Surrogate-model predictions

Formula; Method; Remark; W_sep [J/m^2]
cubic TiRu(111) grown on hexagonal BaAl2O4(0001); ML-estimated r²SCAN+rVV10; this method failed a lab check: work of separation; 2.23
P63/mmc MnAs(10-10) on I41md NbP(103); ML-estimated r²SCAN+rVV10; -; 1.45
orthorhombic NiSi(011) grown on tetragonal Ti4O5(101); ML-estimated r²SCAN+rVV10; -; 3.23
cubic LaRh2(111) grown on cubic HfRu(111); ML-estimated r²SCAN+rVV10; -; 3.39
cubic PdSb2(111) grown on cubic PdCu3(111); ML-estimated r²SCAN+rVV10; -; 2.4
tetragonal SmSF(001) grown on orthorhombic CaSnO3(010); ML-estimated r²SCAN+rVV10; -; 1.48
monoclinic Cu2SiSe3(010) grown on monoclinic Cu2GeSe3(010); ML-estimated r²SCAN+rVV10; -; 1.11
rhombohedral InF3(01-12) grown on rhombohedral RbTbSe2(10-14); ML-estimated r²SCAN+rVV10; -; 0.71
NiAl(110) on N-ended MoN(11−20) (δ-MoN structure); ML-estimated r²SCAN+rVV10; this method has passed no lab check, and failed one on pairs that react; 1.63
Immm Ti3B4(001) on P63/mmc Ru(0001); ML-estimated r²SCAN+rVV10; -; 4.48
AlF3(01−12) with a Zr(0001) overlayer; ML-estimated r²SCAN+rVV10; this method failed a lab check: a work of adhesion's change between two substrates; 1.17
hexagonal Mg(0001) grown on trigonal TiS2(0001); ML-estimated r²SCAN+rVV10; this method failed a lab check: work of separation; 1.21
orthorhombic YGe(010) grown on rhombohedral Al2O3(0001); ML-estimated r²SCAN+rVV10; this method failed a lab check: work of separation; 1.9
Mg(0001) on In2O3(0001) (corundum structure); ML-estimated r²SCAN+rVV10; this method failed a lab check: a work of adhesion's change between two substrates; 2.1
cubic Cs(100) grown on orthorhombic PbZrO3(001); ML-estimated r²SCAN+rVV10; this method failed a lab check: work of separation; 0.65
orthorhombic NbB(001) grown on orthorhombic BaZnOS(010); ML-estimated r²SCAN+rVV10; this method failed a lab check: work of separation; 1.05
hexagonal Ru(0001) grown on cubic Ni3Si(111); ML-estimated r²SCAN+rVV10; -; 4.66
P63mc CdSe(0001)A on P-3c1 Mg4Nb2O9(0001); ML-estimated r²SCAN+rVV10; -; 0.63
cubic Cu3VS4(110) grown on monoclinic InNbO4(110); ML-estimated r²SCAN+rVV10; -; 0.98
P-3m1 Co2AlSi2(0001) on I-42d CuGaSe2(101); ML-estimated r²SCAN+rVV10; this method failed a lab check: work of separation; 1.25
RuSi(110) with a Rh(111) overlayer; ML-estimated r²SCAN+rVV10; this method has passed no lab check, and failed one on pairs that react; 4.61
orthorhombic LaRh(010) grown on hexagonal Be(0001); ML-estimated r²SCAN+rVV10; -; 2.22
orthorhombic SrSn(010) grown on hexagonal AcCl3(10-10); ML-estimated r²SCAN+rVV10; this method failed a lab check: work of separation; 0.36
tetragonal Pa(101) grown on 6H SiC(0001)B; ML-estimated r²SCAN+rVV10; this method failed a lab check: work of separation; 4.86
Pm-3m FeCo(110) on P63/mmc V2AlC(0001); ML-estimated r²SCAN+rVV10; -; 5.32
cubic LuMg(110) grown on hexagonal Re(0001); ML-estimated r²SCAN+rVV10; -; 3.66
cubic Cs2SnCl6(111) grown on trigonal SnS2(0001); ML-estimated r²SCAN+rVV10; -; 0.24
hexagonal NiAs(10-11) grown on cubic LaN(100); ML-estimated r²SCAN+rVV10; this method failed a lab check: work of separation; 2.38
tetragonal NbIr(110) grown on rhombohedral NaYS2(0001); ML-estimated r²SCAN+rVV10; this method failed a lab check: work of separation; 0.6
tetragonal CaZnF4(001) grown on hexagonal CdSe(11-20); ML-estimated r²SCAN+rVV10; -; 0.48
hexagonal Zr(10-10) grown on orthorhombic PdGe(101); ML-estimated r²SCAN+rVV10; -; 3.58
cubic Pt(110) grown on cubic Ir(110); ML-estimated r²SCAN+rVV10; -; 5.95